Values estimated by a neural network for real and hypothetical materials

ML-DFT-r2SCAN run on AgBP4Si2 in P-1 (remark: without LO-TO splitting) finished: highest zone-center phonon = 635 cm-1
ML-DFT-HSE06 run on HfOTe in P4/nmm (remark: without LO-TO splitting) finished: highest zone-center phonon = 582 cm-1
ML-r2SCAN+rVV10 run on CHCdCl4O in P2 (remark: without LO-TO splitting) finished: highest zone-center phonon = 3775 cm-1
ML-r2SCAN+rVV10 run on Al2CaSe4 in I-42m (remark: without LO-TO splitting) finished: highest zone-center phonon = 408 cm-1
ML-r2SCANh run on Li3O19Ta7 in P63/m (remark: without LO-TO splitting) finished: highest zone-center phonon = 993 cm-1
ML-r2SCAN+rVV10 run on AlPS4 in P-42c (remark: without LO-TO splitting) finished: highest zone-center phonon = 594 cm-1
ML-DFT-HSE06 run on O12WY6 in R-3 (remark: without LO-TO splitting) finished: highest zone-center phonon = 815 cm-1
ML-r2SCAN+rVV10 run on Cd2InSe in P-4m2 (remark: without LO-TO splitting) finished: highest zone-center phonon = 154 cm-1
ML-r2SCAN+U run on CaCoO6Te2 in I-4 (remark: without LO-TO splitting) finished: highest zone-center phonon = 778 cm-1
ML-DFT-r2SCAN run on Sc4C3 in I-43d (remark: without LO-TO splitting) finished: highest zone-center phonon = 594 cm-1
ML-DFT-r2SCAN run on CaLi4Mo3O16Si2 in P1 (remark: without LO-TO splitting) finished: highest zone-center phonon = 1063 cm-1
ML-r2SCAN+rVV10 run on AsIRa2 in R-3m (remark: without LO-TO splitting) finished: highest zone-center phonon = 127 cm-1
ML-r2SCAN+U run on CoNaO4P in P-1 (remark: without LO-TO splitting) finished: highest zone-center phonon = 1139 cm-1
ML-r2SCAN+rVV10 run on C9H12O4 in P-1 (remark: without LO-TO splitting) finished: highest zone-center phonon = 3230 cm-1
ML-r2SCAN+U+rVV10 run on Cl10W2Zn in Cc (remark: without LO-TO splitting) finished: highest zone-center phonon = 386 cm-1
ML-r2SCAN+U run on CdCrF6Rb in Imma (remark: without LO-TO splitting) finished: highest zone-center phonon = 607 cm-1